Output of a DFT surrogate for materials that may not exist (not calculations)

Within an ML model of a dielectric-dependent hybrid + SOC, NaSbO3/NaNb0.75Sb0.25O3 on KNbO3(001) (remark: this method failed a lab check) is found to have a conduction band offset (second layer relative to the first layer) of 1.02 eV.
ML PdSe2 supported on Co (0001) was studied in ML-r²SCAN+rVV10 with HSE06 band edges (remark: this method failed a lab check), where its n-type Schottky barrier equals 1.05 eV.
Within ML-DFT (r2SCAN), an isolated Sn impurity in Pt is found to have an impurity solution energy relative to its pure element of -1.45 eV.
amorphous Ge43S23Te34 was studied in ML-r²SCAN+rVV10 (remark: a learned potential made the glass), where its gravimetric density equals 4.70 g/cm3.
Within ML-DFT (r2SCAN), B2 Pd8 Se1 (P4/mmm) is found to have an E_form of -0.24 eV/atom.
Within ML-r²SCAN+rVV10, a-TeO2-PbO (41 mol% PbO, balance TeO2) (remark: a learned potential made the glass) is found to have a formation energy of -1.17 eV/atom.
Within ML-r²SCAN with HSE06 band edges, an InBi contact on AlGaN2 (10-10) (remark: this method failed a lab check) is found to have an n-type Schottky barrier of 1.92 eV.
The (114) surface of GdPd5In2 (I4/mmm) was studied in an ML model of the study of adsorption in HSE06 (starting from r²SCAN's structures), where its hydrogen adsorption energy calculated with the HSE06 hybrid functional equals -0.63 eV.
Within ML-r²SCAN+rVV10 with HSE06 band edges, Ti (0001) in contact with NaTaO3 (010) is found to have an n-type Schottky barrier of 0.07 eV.
Within ML-DFT (r2SCAN), a (010)-oriented surface of N3 W1 Y1 (Pna2_1) is found to have an E_vac − E_VBM of 5.67 eV.
Within ML-DFT (r2SCAN), a-Ge77Ga14In9 (remark: a learned potential made the glass) is found to have a static dielectric constant of 23.7.
Cu2AgSc6 (C2/m) was studied in ML-DFT (r2SCAN), where its predicted E_gap equals 0.00 eV.